Estimates for ideal, clean interfaces

When SrTl(110) [Pm-3m] deposited on Ga2AsP(112) [P-4m2] [zincblende (110)] is calculated with surrogate r2SCAN+rVV10 (remark: this method failed a lab check: work of separation), the interfacial work of separation is 1.34 J m-2.

We ran surrogate r2SCAN+rVV10 on Fe(110) in contact with YF3(010) (β-YF3 structure) (remark: this method failed a lab check: a work of adhesion's change between two substrates) and found that its interfacial work of separation is 0.64 J m-2.